Within ML-r2SCAN with hybrid band edges, the a-Hf<sub>0.5</sub>Zr<sub>0.5</sub>O<sub>1.71</sub>N<sub>0.19</sub>/4H-SiC interface (remark: a learned potential made the glass; this method failed a lab check) is found to have an electron injection barrier of 0.3 eV.